Surrogate-model predictions

| compound | functional | remark | work of interfacial separation [J m⁻²] |
|---|---|---|---|
| Rh₂P(100)/ZnGa₂Se₄(100) junction | ML-predicted r²SCAN+rVV10 | this method failed a lab check: work of separation | 2.2 |
| RuAl(111)/XeF₃(10-1) junction | ML-predicted r²SCAN+rVV10 | this method failed a lab check: work of separation | 5.3 |
| TaN(10-10) (P-62m)/RbSmSe₂(10-14) junction | ML-predicted r²SCAN+rVV10 | this method failed a lab check: work of separation | 1.7 |
| R-3m NaRhO2(0001) on P63mc AlN(0001)A | ML-predicted r²SCAN+rVV10 | - | 1.5 |
| Pt₂Ge₃(001)/Ru(10-10) junction | ML-predicted r²SCAN+rVV10 | - | 3.5 |
| Pmmn TaNi3(001) on P41212 SiO2(101) | ML-predicted r²SCAN+rVV10 | this method failed a lab check: work of separation | 2.5 |
| Ag(100)/NbSe₂(0001) junction | ML-predicted r²SCAN+rVV10 | - | 1.2 |
| TaAs₂(10-1)/Ca(111) junction | ML-predicted r²SCAN+rVV10 | - | 2.3 |